In place of calculations or measurements, all entries below give a machine-learned model's estimate of what the named method would yield. Some random noise has been added.

Our estimated HSE06 estimate of the defect-pair binding energy for a complex of an extra Hf atom between lattice sites and the Sb-on-O substitution at nearest-neighbour separation in cuprite Cu2O (remark: all defects neutral) is 1.0 eV.
With estimated HSE06, the pairing energy (isolated neutral defects minus neutral pair, positive if bound) for the nearest-neighbour configuration of the Pt-on-Si substitution and Ca at a site normally held by Si in SiGe, ordered as zinc blende (the real alloy is random) is 1.0 eV.
For Bi occupying one Si site at the interface of SiGe(110) with an overlayer of Ca (remark: an idealized interface), the estimated r2SCAN segregation energy (negative when the best interface site is more stable than a site inside the semiconductor) is -1.5 eV.
At the estimated HSE06 level, the pair stabilization energy (energy saved by combining two neutral defects into a neutral complex) for the 1NN complex of vanadium occupying one Si site with Co occupying one Si site in SiGe is 1.5 eV.
The estimated HSE06 binding energy (drop in energy from two distant neutral defects to one neutral pair) for an extra Ru atom between lattice sites in the first coordination shell of Ag on the Si sublattice in SiGe, ordered as zinc blende (the real alloy is random) is 1.6 eV.
For β-YF3-type YF3(001) covered first with S at an areal density of 11.5 nm^-2 and then with Ag(111) (remark: not checked against measurements), estimated r2SCAN gives the work of separation after relaxation as 0.10 J/m2.
Checked the estimated r2SCAN segregation energy per atom (most stable interface position minus a position inside the semiconductor) for O at an interstitial site at the boundary between Si(111) and a film of Gd5Si3 (remark: an idealized interface) and got -1.8 eV.
Entry for a pair of adjacent defects in zinc-blende CdTe comprising one Cr atom in an interstitial position and the Sc-on-Cd substitution: estimated HSE06 association energy (energy released on pairing, with all species neutral) = 1.4 eV.
The estimated r2SCAN prediction for the relaxed work of separation of the Y(0001)/TaN(10-11) (ε-TaN structure) interface after the addition of H at 0.42 monolayer coverage (remark: not checked against measurements) is about 2.7 J/m2.
Entry for a film of Zn(0001) on Ti-ended 211 MAX-type Ti2AlC(0001) with 12.4 Cl atoms per square nanometre at the interface (remark: this method has passed no lab check, and failed one on pairs that react): estimated r2SCAN+rVV10 work of separation after relaxation = 0.55 J/m².
Estimated HSE06 predicts the interstitial binding energy (relative to the existing neutral cluster and a distant neutral interstitial, positive if bound) for the defect in Si made by adding an extra C atom between lattice sites to a vacancy decorated with four In on adjacent substitutional sites to be about 1.8 eV.
The value we adopt for the estimated HSE06 pair binding energy of a defect pair in tetragonal SrTiO3 with interstitial Mo next to Ge on the Sr sublattice (remark: all defects neutral) is 3.0 eV.
